Rough figures, taken from calculations and perturbed at random.

For Si0.5Ge0.5 on Ge(001) with a substitutional Ga impurity (Ge or Si site) at the interface (1.55×10¹⁴/cm²) (remark: the alloy is an ordered stand-in), the approximate r²SCAN substitutional impurity energy on the germanium site in the bulk region of Si0.5Ge0.5, referenced to the principal interface site is 0.24 eV.
As for the Al0.25Ga0.75As/GaAs(001) heterojunction with an interfacial C_As defect (1.56×10¹⁴/cm²), the relative energy E_rel at the arsenic site in the 4th atomic plane of GaAs (main interface site as reference) with approximate r²SCAN comes out at 0.14 eV.
In approximate HSE, the relative energy E_rel at the gallium site in the 4th atomic plane of GaSb (main interface site as reference) associated with the InAs/GaSb(001) heterojunction with an interfacial Mn_Ga defect (1.33×10¹⁴/cm²) is 0.07 eV.
For interfacial O_i in GaAs/Ge(001) (1.55×10¹⁴/cm²) (remark: a nearly equal site gives another shift), the energy of an interstitial in GaAs away from the interface, relative to the main interface site expected from approximate r²SCAN is about 0.59 eV.
The site energy w.r.t. the main interface site (substitutional, bulk-like Si) for zinc occupying Ge or Si lattice sites at the interface of Si0.5Ge0.5 on (110)-oriented silicon (1.19×10¹⁴/cm²) (remark: the alloy is an ordered stand-in), according to approximate r²SCAN, is 0.4 eV.
When zinc occupying Ge or Si lattice sites at the interface of Si0.5Ge0.5 on (111)-oriented silicon (1.95×10¹⁴/cm²) (remark: the alloy is an ordered stand-in) is treated with approximate r²SCAN, the site energy w.r.t. the main interface site (substitutional, bulk-like Si) is 0.44 eV.
Entry for interfacial F_i in GaAs/Ge(110) (1.46×10¹⁴/cm²): approximate HSE energy of an interstitial in GaAs away from the interface, relative to the main interface site = about 0.2 eV.
Result for the AlAs/GaAs(001) heterojunction with an interfacial Se_As defect (1.56×10¹⁴/cm²), approximate HSE level, E_rel (As site, AlAs atomic layer 2, main interface site = 0): about 0.0 eV.
Approximate HSE predicts the site energy w.r.t. the main interface site (substitutional, bulk-like Si) for sulfur occupying Ge or Si lattice sites at the interface of Si0.5Ge0.5 on (110)-oriented silicon (1.19×10¹⁴/cm²) (remark: the alloy is an ordered stand-in) to be 0.12 eV.
Next is Sn_Ge or Sn_Si at the Ge/Si(111) interface (1.95×10¹⁴/cm²), where approximate r²SCAN puts the site energy w.r.t. the main interface site (substitutional, bulk-like Ge) at about 0.0 eV.
Approximate r²SCAN | Si0.5Ge0.5 on Ge(001) with a substitutional Bi impurity (Ge or Si site) at the interface (1.55×10¹⁴/cm²) (remark: the alloy is an ordered stand-in) | substitutional impurity energy on the silicon site in the bulk region of Si0.5Ge0.5, referenced to the principal interface site | about 0.06 eV
Here the substitutional impurity energy on the silicon site in the bulk region of Si0.5Ge0.5, referenced to the principal interface site for boron occupying Ge or Si lattice sites at the interface of Si0.5Ge0.5 on (001)-oriented silicon (1.69×10¹⁴/cm²) (remark: the alloy is an ordered stand-in) is given by approximate r²SCAN as 0.00 eV.
Method: approximate r²SCAN; property: relative energy of the interface interstitial (main interface site as zero); structure: interfacial Cl_i in Si0.5Ge0.5/Si(111) (1.95×10¹⁴/cm²) (remark: the alloy is an ordered stand-in); value: -0.01 eV.
With approximate r²SCAN, the substitutional impurity energy on the aluminum site in the bulk region of In0.5Al0.5As, referenced to the principal interface site for the Si-on-Al or Si-on-In substitutional defect at the interface of In0.5Al0.5As on (001) InP (1.43×10¹⁴/cm²) is about 0.35 eV.
System: Mg_Ge or Mg_Si at the Ge/Si(110) interface (1.59×10¹⁴/cm²); functional: approximate r²SCAN; energy change on moving the impurity from the main interface site to a substitutional site in the third atomic layer of Si: about 0.99 eV.
The value we adopt for the approximate HSE relative energy of the interface interstitial (main interface site as zero) of Cu as an interstitial at the interface of Al0.25Ga0.75As on GaAs(001) (1.56×10¹⁴ per cm²) is about 0.04 eV.
